Rough figures, taken from calculations and perturbed at random

4H-CSi, chlorine–carbon complex (Cl(C)–C(Si))
functional: approximate HSE06
remark: C_Si–Cl_C can rearrange into a lower defect
(+2/+1) level relative to the valence band maximum: 1.48 eV

diamond cubic Si in Fd3̄m, chlorine–antimony complex (Clᵢ–Sb(Si))
functional: approximate HSE06
remark: Sb_Si–Cl_i(+2) is lower with its parts further apart
pairing energy for Sb(Si)⁺¹ + Clᵢ⁺¹ -> (Sb(Si)–Clᵢ)⁺² (positive = bound): -0.96 eV

wurtzite GaN in P6₃mc, oxygen–aluminum complex (O(N)–Al(Ga))
functional: approximate HSE06
pairing energy for neutral pair from neutral constituents (positive = bound): -0.48 eV

baddeleyite-type HfO₂, copper–barium complex (Cuᵢ–Ba(Hf))
functional: approximate HSE06
remark: Ba_Hf–Cu_i(+3) may not be converged; the host may rearrange around Ba_Hf–Cu_i(+3); the host may rearrange around Ba_Hf(+1); a lower state of Ba_Hf(+1) may be missing
pairing energy for Fermi level at the host's own trapped hole's level (positive = bound): -0.73 eV